Surrogate-model predictions

We ran ML-estimated r2SCAN+rVV10 on P4/mmm FePt(100) on P63/mmc Ta2AlC(0001) and found that its work of interfacial separation is 5.45 J/m^2.
When W(110)/RhSi(110) is calculated with ML-estimated r2SCAN+rVV10 (remark: this method has passed no lab check, and failed one on pairs that react), the work of separation (WoS) is 4.04 J/m^2.
We ran ML-estimated r2SCAN+rVV10 on hexagonal Ta4AlC3(0001) on hexagonal Hf5Ge3(10-10) and found that its work of interfacial separation is 4.32 J/m^2.
When hexagonal Zr5Si3(10-10) on orthorhombic Pd3B(001) is calculated with ML-estimated r2SCAN+rVV10, the work of interfacial separation is 4.19 J/m^2.
When cubic HoTl(111) on trigonal Ta2C(0001) is calculated with ML-estimated r2SCAN+rVV10, the work of interfacial separation is 3.16 J/m^2.
We ran ML-estimated r2SCAN+rVV10 on orthorhombic NiSi(001) on rhombohedral Ba2BiSbO6(11-20) (remark: this method failed a lab check: work of separation) and found that its work of interfacial separation is 2.25 J/m^2.
When F-43m TiNiSn(100) on F-43m BeTe(110) is calculated with ML-estimated r2SCAN+rVV10, the work of interfacial separation is 1.01 J/m^2.
When P-421c Pd4S(100) on P-3m1 Ba5Nb4O15(0001) is calculated with ML-estimated r2SCAN+rVV10 (remark: this method failed a lab check: work of separation), the work of interfacial separation is 1.16 J/m^2.
When bcc Cr(100) on cubic GaP(100) is calculated with ML-estimated r2SCAN+rVV10 (remark: this method failed a lab check: work of separation), the work of interfacial separation is 2.8 J/m^2.
We ran ML-estimated r2SCAN+rVV10 on monoclinic HfTe3(001) on orthorhombic BiInO3(110) (remark: this method failed a lab check: work of separation) and found that its work of interfacial separation is 0.32 J/m^2.
When tetragonal Zr3Te(110) on trigonal Sc2C(0001) is calculated with ML-estimated r2SCAN+rVV10, the work of interfacial separation is 2.71 J/m^2.
We ran ML-estimated r2SCAN+rVV10 on Fd-3m TiW(110) [bcc (110)] on I4/mcm Zr2Ni(110) and found that its work of interfacial separation is 3.77 J/m^2.
We ran ML-estimated r2SCAN+rVV10 on antiperovskite Ti3InN(111) on rhombohedral Sb(0001) and found that its work of interfacial separation is 1.59 J/m^2.
We ran ML-estimated r2SCAN+rVV10 on A15 Nb3Te(100) on B2 VTc(111) and found that its work of interfacial separation is 4.84 J/m^2.
We ran ML-estimated r2SCAN+rVV10 on perovskite GdScO3(100) on cubic CuBr(110) and found that its work of interfacial separation is 0.98 J/m^2.
When Ir(001)/CaTiO3(100) is calculated with ML-estimated r2SCAN+rVV10 (remark: this method failed a lab check: a work of adhesion's change between two substrates), the work of separation (WoS) is 1.7 J/m^2.